Surrogate-model predictions

film of Sr3V2O8(0001) on MoSe2(0001) by surrogate r2SCAN+rVV10 => work of separation 0.4 J/m²
film of TbHg(100) on TbMg(100) by surrogate r2SCAN+rVV10 => work of separation 3.07 J/m²
film of TaRuSb(110) on BiInO3(010) by surrogate r2SCAN+rVV10 => work of separation 2.61 J/m²
film of YSF(0001) on GaAs(111)A by surrogate r2SCAN+rVV10 => work of separation 0.89 J/m²
film of Cu3Au(111) on Nb(110) by surrogate r2SCAN+rVV10 => work of separation 3.69 J/m²
film of FePt(001) on MoC(10-10) by surrogate r2SCAN+rVV10 => work of separation 5.15 J/m²
film of Nb6C5(021) on WC(10-11) by surrogate r2SCAN+rVV10 => work of separation 3.63 J/m²
Pmc21 ScAlN2(100) [wurtzite (11-20)] on Fd-3m ZnGa2O4(111) by surrogate r2SCAN+rVV10 => work of separation 3.17 J/m²
film of β-W(110) on Zr2Se(100) by surrogate r2SCAN+rVV10 => work of separation 2.82 J/m²
film of Ti5Si4(001) on VNi3(001) by surrogate r2SCAN+rVV10 => work of separation 4.41 J/m²
I4/mmm MoSi2(101) on Cmm2 V2MoO8(010) by surrogate r2SCAN+rVV10 (remark: this method failed a lab check: work of separation) => work of separation 2.09 J/m²
film of NbP(001) on Lu2Si2O7(110) by surrogate r2SCAN+rVV10 (remark: this method failed a lab check: work of separation) => work of separation 2.07 J/m²
Hf(0001) on top of MgWO4(010) by surrogate r2SCAN+rVV10 (remark: this method failed a lab check: a work of adhesion's change between two substrates) => work of separation 2.32 J/m²
film of Ba3SnO(111) on Cu2CdSiSe4(010) by surrogate r2SCAN+rVV10 (remark: this method failed a lab check: work of separation) => work of separation 1.24 J/m²
film of Ta2B(101) on tetragonal YSi2(103) by surrogate r2SCAN+rVV10 => work of separation 3.89 J/m²
film of Au(111) on CrO2(100) by surrogate r2SCAN+rVV10 => work of separation 0.96 J/m²